* c-BN (001) with a ScSi overlayer: ML-r2SCAN with HSE06 band edges (remark: this method failed a lab check) n-type Schottky barrier height 3.4 eV